{"compound": "NaVF6", "space_group": "C2/m, No. 12", "method": "ML-r2SCAN+rVV10", "mh* [m₀]": 8}
{"compound": "orthorhombic FeAl6 (100)/rock-salt MgO (100)", "method": "ML-r2SCAN+rVV10", "remark": "this method failed a lab check", "W_sep [J/m2]": 0.8}